Estimated by a model fitted to DFT

Zr(0001) on PtSi(210) (MnP structure)
functional: ML-r²SCAN+rVV10
remark: this method has passed no lab check, and failed one on pairs that react
work of separation: 3.7 J/m²

orthorhombic IrSi(101) deposited on rhombohedral RbDyO$_2$(10$\bar{1}$4)
functional: ML-r²SCAN+rVV10
remark: this method failed a lab check: work of separation
work of separation: 1.1 J/m²

orthorhombic Pd$_3$Te$_2$(010) deposited on tetragonal ScVO$_4$(101)
functional: ML-r²SCAN+rVV10
remark: this method failed a lab check: work of separation
work of separation: 0.7 J/m²

rock-salt TbTe(100) deposited on tetragonal Zr$_9$S$_2$(001)
functional: ML-r²SCAN+rVV10
work of separation: 1.8 J/m²

I41md TaP(001) on P-3m1 Sc2C(10-10)
functional: ML-r²SCAN+rVV10
work of separation: 4 J/m²

orthorhombic Nb$_2$B$_3$(010) deposited on cubic MnO(100)
functional: ML-r²SCAN+rVV10
remark: this method failed a lab check: work of separation
work of separation: 2.8 J/m²

cubic Ir(111) deposited on cubic Ar(100)
functional: ML-r²SCAN+rVV10
remark: this method failed a lab check: work of separation
work of separation: 0.3 J/m²

tetragonal MnGa(001) deposited on ilmenite-type CaSnO$_3$(10$\bar{1}$4)
functional: ML-r²SCAN+rVV10
remark: this method failed a lab check: work of separation
work of separation: 2 J/m²

Pm-3m PdCu3(110) on P-6m2 NbN(10-10)
functional: ML-r²SCAN+rVV10
work of separation: 2.1 J/m²

Ag(111)/BaF$_2$(111)
functional: ML-r²SCAN+rVV10
remark: this method failed a lab check: a work of adhesion's change between two substrates
work of separation: 0.4 J/m²

trigonal PtSe$_2$(0001) deposited on tetragonal CoGa$_3$(100)
functional: ML-r²SCAN+rVV10
work of separation: 1 J/m²

hexagonal Mo$_2$GaC(0001) deposited on tetragonal W$_2$B(211)
functional: ML-r²SCAN+rVV10
work of separation: 5.9 J/m²

P21212 Pd7Se4(010) on Cmcm VB(001)
functional: ML-r²SCAN+rVV10
work of separation: 3.8 J/m²

C49 ZrSi$_2$(010) deposited on hexagonal WC(10$\bar{1}$1)
functional: ML-r²SCAN+rVV10
work of separation: 4.9 J/m²

hexagonal MnSb(10$\bar{1}$1) deposited on trigonal Ni$_2$In$_3$(01$\bar{1}$1)
functional: ML-r²SCAN+rVV10
work of separation: 1.8 J/m²

chalcopyrite CuAlTe$_2$(110) deposited on orthorhombic PbZrO$_3$(100)
functional: ML-r²SCAN+rVV10
work of separation: 0.9 J/m²

orthorhombic Co$_2$Si(001) deposited on zinc-blende ZnTe(110)
functional: ML-r²SCAN+rVV10
remark: this method failed a lab check: work of separation
work of separation: 1.7 J/m²

rock-salt CdO(100) deposited on cubic C(111)
functional: ML-r²SCAN+rVV10
work of separation: 1.7 J/m²

Im-3m Ta(100) on Fm-3m SnTe(100)
functional: ML-r²SCAN+rVV10
remark: this method failed a lab check: work of separation
work of separation: 2.6 J/m²

P4/mcc NbTe4(110) on Cmcm InI(001)
functional: ML-r²SCAN+rVV10
remark: this method failed a lab check: work of separation
work of separation: 0.2 J/m²

trigonal Te(10$\bar{1}$0) deposited on cubic CrN(100)
functional: ML-r²SCAN+rVV10
work of separation: 0.6 J/m²

L21 Co$_2$FeAl(100) deposited on tetragonal LaOF(001)
functional: ML-r²SCAN+rVV10
remark: this method failed a lab check: work of separation
work of separation: 1.1 J/m²

MoSi2-type TaNi$_2$(110) deposited on hexagonal BaAgP(11$\bar{2}$0)
functional: ML-r²SCAN+rVV10
remark: this method failed a lab check: work of separation
work of separation: 2.3 J/m²

cubic SrMg(110) deposited on trigonal SiO$_2$(01$\bar{1}$1)
functional: ML-r²SCAN+rVV10
remark: this method failed a lab check: work of separation
work of separation: 2.5 J/m²